Crystal & Space group & Case & Theory & Remark & Result \\
\hline
HfSi35C36 & P3m1 & - & ML-r²SCAN & - & G 196 GPa \\
Cr$_{3}$Si on a Cd$_{2}$SeTe (110) substrate & - & - & ML-r²SCAN & - & interface energy 2.09 J m-2 \\
Sr$_{3}$Li$_{2}$S$_{4}$ & No. 166 & - & ML-r²SCAN & - & clamped-ion permittivity ε$_{∞}$ computed with the r2SCAN functional 4.20 \\
ferroelectric orthorhombic hafnium oxide & - & substitutional niobium on the hafnium site (Nb$_\text{Hf}$) & ML-HSE & further charges may be stable & (+/0) donor level above the valence band 3.63 eV \\
CuVS$_{3}$ & No. 62 & - & ML-r²SCAN & - & G 23.6 GPa \\
Ba2CaH6 & P-62m & - & ML-r²SCAN & - & enthalpy of formation -0.62 eV atom⁻¹ \\
Y$_{4}$Sc$_{6}$Ni$_{6}$Pd$_{9}$ & No. 194 & - & ML-r²SCAN & - & predicted band gap E$_{g}$ 0.00 eV \\
amorphous 65SnO$_{2}$–21TiO$_{2}$–14GeO$_{2}$ (mol%) & - & - & ML-r2SCAN+rVV10 & a learned potential made the glass & ρ 5.79 g/cm^3 \\
Na4Bi2O5 & P-1 & O on Bi's site & ML-DD-RSH-CAM & further charges may be stable & (0/-) acceptor level above the valence band 2.54 eV \\
NpZrS$_{4}$ & No. 12 & - & ML-r2SCAN and r2SCAN+rVV10 & - & static relative permittivity 19.4 \\
a-Te$_{18}$Si$_{17}$Se$_{65}$ & - & - & ML-r2SCAN+D3 & a learned potential made the glass & ΔE$_{f}$ -0.18 eV atom⁻¹ \\
(100)-oriented AgCuSb$_{2}$S$_{4}$ surface & No. 15 & from the bulk band edges & ML-HSE & - & ionisation energy 5.35 eV \\